Estimates, from a fitted model

# ML-estimated energy gap [eV]; ML-estimated enthalpy of formation from the elements [eV/atom]; ML-estimated shear modulus G [GPa]
Tl₂CO₄: 3.2, -1.20, 12.8
Cs₃Cd₄P₂: 0.8, -0.36, 10.7
NaNdV₄O₁₂: 2.7, -2.64, 28.5
CuBi₀.₇₉Sb₀.₂₁S₂: 1.0, -0.35, 24.4
Ga2Cd0.94Mg0.06S4: 3.4, -0.91, 23.2
P21/m BiTa3O9: 3.3, -2.72, 79
Nb₂HgPS₁₀: 1.8, -0.62, 13.1
Ho₂HfS₄.₉₉O₀.₀₁: 1.5, -2.13, 47.5